All results below come from a machine-learned surrogate that estimates what the named method would give; none is a calculation or measurement. Some random noise has been added.

With the estimated DFT-HSE06 functional, the E_bind (neutral pair from neutral constituents, > 0 is attractive) for Cu on Mo's site next to Pd on Mo's site in 2H-MoS2 (P63/mmc) works out to about 0.5 eV.
This section concerns one Hf atom adsorbed on the sheet in the first coordination shell of Te at a site normally held by S in ML WS2, whose pair stabilization energy (energy saved by combining two neutral defects into a neutral complex) in estimated DFT-HSE06 is about -0.8 eV.
The association energy (neutral defects, positive = bound) for Ga(In)-Wᵢ in ZB InP, according to estimated DFT-HSE06, is 0.43 eV.
At the estimated DFT-HSE06 level, the binding energy (positive if they attract) (between neutral defects) for the scandium interstitial neighboring the platinum interstitial in zircon-type hafnium(IV) silicate is 1.88 eV.
For reference, the estimated DFT-HSE06 neutral-state binding energy for La occupying one Te site and a vacant Te site on neighbouring sites in ML MoTe2 is 0.4 eV.
We report the estimated DFT-HSE06 defect-defect binding energy for the B adatom paired with an extra Cu atom on the monolayer at nearest-neighbour distance in ML MoS2 (remark: all defects neutral) as 0.8 eV.
The value we adopt for the estimated DFT-HSE06 binding energy (positive if they attract) (between neutral defects) of a hydrogen–platinum defect pair (H_O–Ptᵢ) in indium gallium zinc oxide (P2/m, no. 10, an ordered alloy) is 2.53 eV.
Checked the estimated DFT-HSE06 binding energy of the complex (isolated defects minus complex) for neutral pair from neutral constituents for the gold–copper complex (Au_Ti–Cu_i) in tetragonal SrTiO3 (#140) and got 2.5 eV.
Method: estimated DFT-HSE06; property: neutral binding energy (referenced to the two isolated neutral defects, positive if pairing is favoured); structure: Sc substituting for Mo and a single C adatom side by side in ML MoS2; value: 1.3 eV.
Question: For As_O–Znᵢ in alpha-alumina, what is the pairing energy (positive means attraction) for neutral defects in estimated DFT-HSE06? Answer: 5.11 eV.
The E$_{b}$ (neutral pair from neutral constituents, positive means attraction) that estimated DFT-HSE06 assigns to B on Hf's site next to interstitial Sc in HfSiO4 (I41/amd) is about 9.0 eV.
Estimated DFT-HSE06 predicts the complex binding energy (neutral pair from neutral constituents, energy cost of separating the pair) for interstitial Pt next to interstitial Ta in alpha-SnO (P4/nmm) to be 1.3 eV.
If you need the defect-pair binding energy for an adsorbed Hf atom and a single Zn adatom on neighbouring sites in ML WSe2 (remark: all defects neutral), estimated DFT-HSE06 gives 0.6 eV.
